Surrogate-model predictions

bixbyite In2O3, complex of the S_O substitutional defect and a single Sn atom replacing In at nearest-neighbour separation by surrogate HSE06 (remark: shallow levels aren't counted) → ε(+5/+3) measured down from the conduction band edge 2.08 eV
beta-Ga2O3 [C2/m], Na on Ga's site next to Sn on Ga's site by estimated HSE06 (remark: shallow levels aren't counted) → distance of the +2/+1 level below the conduction band 3.8 eV
beta-Si3N4, phosphorus replacing a nitrogen atom paired with a V_Si vacancy by surrogate HSE06 (remark: shallow levels aren't counted) → +1/0 level below the conduction band minimum 4.01 eV
monoclinic ZrO2, first-neighbour pair formed by a single Ga atom replacing O and a single O interstitial by ML-estimated HSE06 (remark: shallow levels aren't counted) → transition level below conduction band (-2/-3) 1.37 eV